## Mg3SrSn4O12 (space group Im-3m), (211) facet
ML-r²SCAN results
surface energy: 1.5 J/m^2

## HfTa3Ga2 (space group P4/mmm), (102) facet
ML-r²SCAN results
surface energy: 2.2 J/m^2

## Cs2S2 (space group Immm), (011) facet
ML-r²SCAN results
surface energy: 0.1 J/m^2

## Ca2AuGe3 (space group Fmmm), (111) facet
ML-r²SCAN results
surface energy: 0.8 J/m^2

## La2AlFeNi4Ge3 (space group P21), (001) facet
ML-r²SCAN results
surface energy: 1.4 J/m^2

## Li3SrP2 (space group C2/m), (110) facet
ML-r²SCAN results
surface energy: 0.7 J/m^2

## V5Cr5Ge6 (space group Pmn21), (110) facet
ML-DFT-LDA results
surface energy: 2.2 J/m^2

## TiIrAl (space group P-62m), (11-21) facet
ML-r2SCAN+rVV10 results
surface energy: 2.3 J/m^2

## NaNd2SbO6 (space group P21/c), (112) facet
ML-r²SCAN results
surface energy: 1.2 J/m^2

## Ni7AlSi2 (space group I4/mmm), (103) facet
ML-r²SCAN results
surface energy: 2.2 J/m^2

## SmPdGa (space group Cmm2), (010) facet
ML-r²SCAN results
surface energy: 1.2 J/m^2

## Ca2CuUS5 (space group Cmc21), (100) surface
ML-r2SCAN+D4 results
surface energy: 0.7 J/m^2

## La2YScFe2C2 (space group Pm), (001) facet
ML-r2SCAN+rVV10 results
surface energy: 1.0 J/m^2

## Na3Y2HoP6O21 (space group P21/c), (111) facet
ML-r2SCAN+rVV10 results
surface energy: 1.0 J/m^2

## LuMnGe2 (space group Cmmm), (100) surface
ML-r²SCAN results
surface energy: 1.3 J/m^2

## Nb2Au6V (space group P-43m), (310) surface
ML-r²SCAN results
surface energy: 1.5 J/m^2

## Ba2Sc3In22 (space group R-3m), (11-23) facet
ML-r²SCAN results
surface energy: 0.5 J/m^2

## CaSb2S2F4 (space group I4/mmm), (103) facet
ML-r2SCAN+rVV10 results
surface energy: 0.4 J/m^2

## Ga2SnS (space group I-42d), (001) facet
ML-r2SCAN+rVV10 results
surface energy: 0.7 J/m^2

## Zr6FeSe2 (space group P-62m), (11-20) facet
ML-r²SCAN results
surface energy: 1.4 J/m^2

## Ac3GeSe2 (space group Immm), (121) facet
ML-r²SCAN results
surface energy: 0.6 J/m^2

## ScYAl2O6 (space group P21/m), (100) surface
ML-r²SCAN results
surface energy: 1.6 J/m^2

## Y5Hg3 (space group I4/mcm), (321) facet
ML-r²SCAN results
surface energy: 1.1 J/m^2

## LaSb3S4Br4 (space group Pm), (100) facet
ML-r²SCAN results
surface energy: 0.1 J/m^2

## CaMgPO3N (space group Pnma), (101) facet
ML-r²SCAN results
surface energy: 1.2 J/m^2

## Se3Ni (space group P6322), (11-20) facet
ML-r²SCAN results
surface energy: 0.3 J/m^2

## MnCuSi2 (space group Cm), (010) facet
ML-r²SCAN results
surface energy: 1.4 J/m^2

## Rh6ZnSb (space group P1), (-111) facet
ML-r²SCAN results
surface energy: 1.7 J/m^2

## NiSnP2S6 (space group R3), (11-20) facet
ML-r2SCAN+rVV10 results
surface energy: 0.4 J/m^2

## MoCrRuPt (space group Pmmm), (001) facet
ML-r²SCAN results
surface energy: 2.5 J/m^2

## Ca2As (space group P-3m1), (01-12) facet
ML-r2SCAN+rVV10 results
surface energy: 0.5 J/m^2

## Ba2CuO2F (space group R-3m), (10-14) facet
ML-r²SCAN results
surface energy: 0.5 J/m^2